Compound  Symmetry  System  Functional  Remark  Result
KDyGeS4  P-6m2  at 300 K  ML-r²SCAN+rVV10  -  isotopically pure lattice thermal conductivity 1.29 W m⁻¹ K⁻¹
amorphous germanium-arsenic-sulfur (15 at.% Ge, 46 at.% As and 39 at.% S)  -  -  ML-r²SCAN+rVV10  a learned potential made the glass  energy of formation -0.06 eV atom⁻¹